# Predictions of a model fitted to DFT for possibly hypothetical materials

ML-r²SCAN run on monoclinic Sc6Sn2BiS3 (space group C2/m, no. 12) finished: interband ε2 (1.5 eV) = 16.8
ML-r²SCAN run on Ca3C3Br2 (space group Cmcm), (010) surface finished: predicted gap at face = 1.33 eV
ML-r²SCAN run on Zr6AlZn6Co (space group C2/m) finished: interband ε2 (2 eV) = 21.2
ML-r2SCAN+U run on monoclinic N4Ir2O9 (space group C2, no. 5) finished: lead of parallel spins over the best other order = -6 meV per magnetic atom